Machine-learning estimates, not calculations

zinc monoselenide (ZnSe), defect pair of indium on the zinc site and molybdenum on the zinc site (InZn–MoZn) / estimated DFT-HSE06 / pair binding energy for In_Zn^{+} + Mo_Zn^{2+} ⇌ (In_Zn–Mo_Zn)^{3+} (> 0 is attractive) -0.6 eV
zircon (ZrSiO4), defect pair of sodium on the silicon site and a vacant silicon site (NaSi–VSi) / ML-DFT-HSE06 / pair binding energy for EF at midgap (> 0 is attractive) -0.4 eV
monoclinic zirconium(IV) oxide (P21/c), defect pair of indium on the zirconium site and scandium on the zirconium site (InZr–ScZr) / ML-predicted DFT-HSE06 / pair binding energy for In_Zr^{0} + Sc_Zr^{0} ⇌ (In_Zr–Sc_Zr)^{0} (> 0 is attractive) 1.02 eV
quartz (silicon(IV) oxide) (P3221), defect pair of beryllium on the silicon site and carbon on the silicon site (BeSi–CSi) / ML-predicted DFT-HSE06 / pair binding energy for EF at the VBM (> 0 is attractive) 0.99 eV
diamond-cubic Ge (Fd-3m), B on Ge's site next to interstitial Be / ML-estimated DFT-HSE06 / pair binding energy for B_Ge^{-} + Be_i^{0} ⇌ (B_Ge–Be_i)^{-} (> 0 is attractive) 0.42 eV
elemental silicon (Si), defect pair of a substitutional tellurium atom and chromium at an interstitial site (Te_Si–Cr_i) / estimated DFT-HSE06 / pair binding energy for EF at the CBM (> 0 is attractive) 0.75 eV
indium monophosphide (InP), defect pair of gallium on the phosphorus site and cobalt at an interstitial site (Ga_P–Co_i) / ML-estimated DFT-HSE06 / pair binding energy for Ga_P^{0} + Co_i^{+} ⇌ (Ga_P–Co_i)^{+} (> 0 is attractive) 0.73 eV
hexagonal lanthanum sesquioxide, defect pair of silicon on the lanthanum site and silicon on the lanthanum site (SiLa–SiLa) / ML-estimated DFT-HSE06 / pair binding energy for Si_La^{+} + Si_La^{+} ⇌ (Si_La–Si_La)^{2+} (> 0 is attractive) 0.33 eV
cubic boron monoarsenide (F-43m), defect pair of scandium on the boron site and carbon at an interstitial site (Sc_B–C_i) / estimated DFT-HSE06 / pair binding energy for Sc_B^{0} + C_i^{0} ⇌ (Sc_B–C_i)^{0} (> 0 is attractive) 0.44 eV
cubic zinc monosulfide, defect pair of arsenic on the zinc site and sodium on the zinc site (AsZn–NaZn) / estimated DFT-HSE06 / pair binding energy for neutral defects (> 0 is attractive) 2.87 eV
magnesium monoxide (MgO), defect pair of carbon on the oxygen site and a vacant oxygen site (CO–VO) / ML-DFT-HSE06 / pair binding energy for C_O^{6+} + Va_O^{2+} ⇌ (C_O–Va_O)^{8+} (> 0 is attractive) -3.61 eV
alpha-Al2O3 (R-3c), Ta on Al's site next to Y on Al's site / surrogate DFT-HSE06 / pair binding energy for neutral defects (> 0 is attractive) 0.49 eV
hafnon (hafnium(IV) silicate), defect pair of sodium on the hafnium site and sodium at an interstitial site (Na_Hf–Na_i) / estimated DFT-HSE06 / pair binding energy for EF at the VBM (> 0 is attractive) 0.19 eV
3C-carborundum, defect pair of germanium on the carbon site and oxygen on the carbon site (GeC–OC) / ML-DFT-HSE06 / pair binding energy for Ge_C^{0} + O_C^{0} ⇌ (Ge_C–O_C)^{0} (> 0 is attractive) 0.78 eV
ordered Hf0.5Zr0.5O2 (Pc), defect pair of fluorine on the oxygen site and titanium on the zirconium site (FO–TiZr), an ordered alloy / ML-estimated DFT-HSE06 / pair binding energy for EF at midgap (> 0 is attractive) 0.15 eV
anatase titanium(IV) oxide (I41/amd), defect pair of scandium on the titanium site and nickel at an interstitial site (Sc_Ti–Ni_i) / ML-DFT-HSE06 / pair binding energy for Sc_Ti^{-} + Ni_i^{0} ⇌ (Sc_Ti–Ni_i)^{-} (> 0 is attractive) 0.17 eV
alpha-tin(II) oxide, defect pair of aluminum on the tin site and strontium on the tin site (AlSn–SrSn) / estimated DFT-HSE06 / pair binding energy for Al_Sn^{-} + Sr_Sn^{0} ⇌ (Al_Sn–Sr_Sn)^{-} (> 0 is attractive) 0.12 eV
rutile germanium(IV) oxide, defect pair of gallium on the germanium site and lanthanum on the germanium site (GaGe–LaGe) / ML-DFT-HSE06 / pair binding energy for Ga_Ge^{0} + La_Ge^{+} ⇌ (Ga_Ge–La_Ge)^{+} (> 0 is attractive) 1.02 eV
disilicon dinitride oxide (Si2N2O) (Cmc21), defect pair of barium on the silicon site and fluorine on the oxygen site (BaSi–FO) / surrogate DFT-HSE06 / pair binding energy for Ba_Si^{+} + F_O^{+} ⇌ (Ba_Si–F_O)^{2+} (> 0 is attractive) 1.23 eV
ferroelectric orthorhombic hafnium(IV) oxide, defect pair of phosphorus on the hafnium site and zirconium on the hafnium site (PHf–ZrHf) / surrogate DFT-HSE06 / pair binding energy for P_Hf^{-} + Zr_Hf^{0} ⇌ (P_Hf–Zr_Hf)^{-} (> 0 is attractive) 0.07 eV
Cu2O (Pn-3m), Ti on Cu's site next to interstitial H / ML-DFT-HSE06 / pair binding energy for EF at the CBM (> 0 is attractive) 0.82 eV
beta-trisilicon tetranitride (P63/m), defect pair of carbon at an interstitial site and hydrogen at an interstitial site (C_i–H_i) / ML-predicted DFT-HSE06 / pair binding energy for neutral defects (> 0 is attractive) 3.2 eV
aluminium arsenide (AlAs), defect pair of copper on the aluminum site and hydrogen at an interstitial site (Cu_Al–H_i) / estimated DFT-HSE06 / pair binding energy for neutral defects (> 0 is attractive) 2.2 eV
2H-moly disulfide (P63/mmc), defect pair of niobium on the molybdenum site and a vacant sulfur site (NbMo–VS) / ML-DFT-HSE06 / pair binding energy for Nb_Mo^{-} + Va_S^{-} ⇌ (Nb_Mo–Va_S)^{2-} (> 0 is attractive) -0.51 eV
calcium difluoride (CaF2) (Fm-3m), defect pair of sodium at an interstitial site and vanadium at an interstitial site / ML-estimated DFT-HSE06 / pair binding energy for Na_i^{+} + vanadium_i^{-} ⇌ (Na_i–vanadium_i)^{0} (> 0 is attractive) 1.03 eV
monoclinic gallium sesquioxide, defect pair of arsenic on the oxygen site and sulfur on the oxygen site (AsO–SO) / estimated DFT-HSE06 / pair binding energy for As_O^{+} + S_O^{0} ⇌ (As_O–S_O)^{+} (> 0 is attractive) 0.82 eV
aluminium nitride (AlN), defect pair of indium on the aluminum site and a vacant aluminum site (InAl–VAl) / ML-predicted DFT-HSE06 / pair binding energy for In_Al^{0} + Va_Al^{0} ⇌ (In_Al–Va_Al)^{0} (> 0 is attractive) 0.09 eV
gallium monoarsenide (GaAs), defect pair of rhenium on the gallium site and yttrium on the gallium site (ReGa–YGa) / ML-predicted DFT-HSE06 / pair binding energy for neutral defects (> 0 is attractive) 0.14 eV
gallium mononitride (GaN), defect pair of rhenium on the gallium site and rhenium on the gallium site (ReGa–ReGa) / ML-DFT-HSE06 / pair binding energy for Re_Ga^{0} + Re_Ga^{+} ⇌ (Re_Ga–Re_Ga)^{+} (> 0 is attractive) 0.91 eV
2H-tungsten(IV) sulfide (P63/mmc), defect pair of fluorine on the sulfur site and zinc on the tungsten site (FS–ZnW) / ML-DFT-HSE06 / pair binding energy for F_S^{+} + Zn_W^{-} ⇌ (F_S–Zn_W)^{0} (> 0 is attractive) 1.59 eV
c-diindium trioxide, defect pair of calcium on the indium site and calcium on the indium site (CaIn–CaIn) / ML-DFT-HSE06 / pair binding energy for Ca_In^{0} + Ca_In^{+} ⇌ (Ca_In–Ca_In)^{+} (> 0 is attractive) 1.19 eV
zinc monoxide (ZnO), defect pair of copper on the zinc site and cobalt at an interstitial site (Cu_Zn–Co_i) / estimated DFT-HSE06 / pair binding energy for Cu_Zn^{0} + Co_i^{+} ⇌ (Cu_Zn–Co_i)^{+} (> 0 is attractive) 0.52 eV